Estimated by a model fitted to DFT

I41md NbP(103) on Fm-3m Au(111) was studied in surrogate r2SCAN+rVV10, where its work of separation equals 1.96 J/m².
Within surrogate r2SCAN+rVV10, tetragonal Cu2CdSiTe4(001) with a rhombohedral Ca2AsI(10-14) overlayer is found to have a work of separation of 0.79 J/m².
Within surrogate r2SCAN+rVV10, Pnma Mg2SiO4(010) on R-3c AlF3(01-12) is found to have a work of separation of 2.04 J/m².
Fm-3m TiC(100) on Fm-3m Th(100) was studied in surrogate r2SCAN+rVV10, where its work of separation equals 2.87 J/m².
Within surrogate r2SCAN+rVV10, antifluorite-structured sodium oxide (110) covered by potassium(110) (remark: this method failed a lab check: a work of adhesion's change between two substrates) is found to have a work of separation of 0.46 J/m².
Within surrogate r2SCAN+rVV10, R-3m Ti8C5(01-15) on P63/mmc Ti2GaN(0001) is found to have a work of separation of 3.92 J/m².
Within surrogate r2SCAN+rVV10, Pm-3m HfRu(110) on Fm-3m TaN(100) is found to have a work of separation of 3.63 J/m².
I4/mcm Ir3Si(001) on Pnma CsPbBr3(010) was studied in surrogate r2SCAN+rVV10 (remark: this method failed a lab check: work of separation), where its work of separation equals 0.97 J/m².